# Surrogate-model predictions for materials that may not exist (not calculations)

[ML-DFT (r2SCAN)] Ga₂CuHo(112) surface (space group #63): vacuum work function = 4.03 eV